# Approximate values from a learned model for known or invented materials (not calculations)

With ML-r²SCAN, we obtain for LaY2Co2 [C2/c] a resistivity at 300 K of 147 μΩ cm.